Estimates, from a fitted model

Columns: ML-estimated shear modulus μ [GPa]; ML-estimated thermal conductivity k [W/(m K)]; ML-estimated Vickers hardness H_V [GPa]; ML-estimated formation enthalpy [eV/atom]; ML-estimated linear thermal expansion coefficient [10⁻⁶/K]
La4Zr4CuO15 | 68 2.48 9.5 -3.57 8.6
TiPdSr<sub>2</sub>S<sub>6</sub> | 23 1.11 2.68 -1.52 16.2
cubic Mn<sub>2.43</sub>Fe<sub>0.47</sub>Sr<sub>0.03</sub>Ca<sub>0.09</sub>Al<sub>1.98</sub>Si<sub>3</sub>O<sub>12</sub> (Ia-3d, cubic) | 100 4.52 14.1 -2.93 5.8
Ni<sub>4</sub>InBa | 36 11.9 4.63 -0.20 14.3
AlRbTe<sub>2</sub> | 9 1.12 0.95 -0.97 29.1
IF4Br | 6.8 0.71 1.15 -1.23 33.9
Ti<sub>3</sub>Si<sub>0.33</sub>Ge<sub>0.67</sub>C<sub>2</sub> | 130 32.9 3.12 -0.90 9.1
Sr<sub>2</sub>Zn<sub>0.75</sub>Ni<sub>0.25</sub>TeO<sub>6</sub> | 49 1.97 7.2 -2.31 11.8
NaSi0.92Ge0.08 (C2/c) | 13 1.38 2.26 -0.08 30.3
ZrI<sub>0.2</sub>Br<sub>3.03</sub> | 8 0.85 1.38 -1.58 27.5
Ga<sub>6</sub>P | 36 16.7 3.59 -0.13 14.8
Ta<sub>2</sub>Co<sub>15.78</sub>Ho<sub>1.22</sub> | 78 17.7 5.2 -0.13 9.8
rhombohedral CoSc<sub>3</sub>Se<sub>6</sub> (R-3, rhombohedral) | 31 1.96 3.41 -1.51 12.2
Mg<sub>0.75</sub>Ca<sub>0.25</sub>S | 48 5.1 2.94 -1.91 14.7
SnCoTm | 50 2.41 4.80 -0.55 12.7
FeNdGe | 40 3.55 6.3 -0.59 12.2